| Crystal | Theory | Remark | Work of separation (WoS) [J/m2] |
|---|---|---|---|
| NaN3 (01-12) (R-3m)/AlAs (100) (F-43m) | ML-r²SCAN+rVV10 | this method failed a lab check | 0.56 |
| Au (100) (Fm-3m)/Sb2Se3 (100) (Pnma) | ML-r²SCAN+rVV10 | this method failed a lab check | 0.75 |
| TaSi2 (0001) (P6422)/NaHoS2 (10-14) (R-3m) | ML-r²SCAN+rVV10 | this method failed a lab check | 1.12 |
| Tc (0001) (P63/mmc)/PtF4 (010) (Fdd2), fit 2 | ML-r²SCAN+rVV10 | this method failed a lab check | 3.41 |
| P-3m1 Ti2O(01-11) on R-3 CaSnO3(01-12) | ML-r²SCAN+rVV10 | this method failed a lab check | 2.88 |
| BaAgP (10-12) (P63/mmc)/GeTe (100) (Fm-3m) | ML-r²SCAN+rVV10 | this method failed a lab check | 0.98 |
| Fm-3m TiN(100) on Cmcm TaB(010) | ML-r²SCAN+rVV10 | this method failed a lab check | 3.60 |
| Zr (0001) (P63/mmc)/K2Se (111) (Fm-3m) | ML-r²SCAN+rVV10 | this method failed a lab check | 0.56 |
| Li (100) (Im-3m)/PbSe (111) (Fm-3m) | ML-r²SCAN+rVV10 | this method failed a lab check | 1.40 |
| Pm-3m PrHg(100) on F-43m InP(100), fit 2 | ML-r²SCAN+rVV10 | this method failed a lab check | 2.78 |
| V3Si (110) (Pm-3n)/LaPd3 (100) (Pm-3m) | ML-r²SCAN+rVV10 | this method failed a lab check | 4.69 |
| Pt3Ge (112) (I4/mcm)/Cu3AsS4 (010) (Pmn21) | ML-r²SCAN+rVV10 | this method failed a lab check | 1.57 |
| Ti3AlC (100) (Pm-3m)/Ag3Sn (100) (Pmmn) | ML-r²SCAN+rVV10 | this method failed a lab check | 2.35 |
| Na3OCl (110) (Pm-3m)/AgTcO4 (112) (I41/a) | ML-r²SCAN+rVV10 | this method failed a lab check | 0.83 |
| RuSb2 (110) (Pnnm)/BAs (100) (F-43m), fit 2 | ML-r²SCAN+rVV10 | this method failed a lab check | 1.51 |
| LiBr (110) (Fm-3m)/Ca4P2O (001) (I4/mmm) | ML-r²SCAN+rVV10 | this method failed a lab check | 0.60 |
| In (001) (I4/mmm)/FeAs2 (101) (Pnnm) | ML-r²SCAN+rVV10 | this method failed a lab check | 1.61 |
| W (111) (Im-3m)/ZnSe (110) (F-43m) | ML-r²SCAN+rVV10 | this method failed a lab check | 2.19 |
| Ta (110) (Im-3m)/TiNb3O6 (10-11) (R-3) | ML-r²SCAN+rVV10 | this method failed a lab check | 2.48 |
| Pd (100) (Fm-3m)/Li3Sb (100) (Fm-3m) | ML-r²SCAN+rVV10 | this method failed a lab check | 2.35 |
| Fm-3m Rb2S(110) on Fm-3m YN(100) | ML-r²SCAN+rVV10 | this method failed a lab check | 0.42 |
| SrO (100) (Fm-3m)/HgIn (01-12) (R-3m) | ML-r²SCAN+rVV10 | this method failed a lab check | 0.67 |
| Cmcm ScSi(010) on P63/mmc Ti3SiC2(0001) | ML-r²SCAN+rVV10 | this method failed a lab check | 3.03 |
| ZrO2 (110) (Fm-3m)/BaO (100) (Fm-3m) | ML-r²SCAN+rVV10 | this method failed a lab check | 1.34 |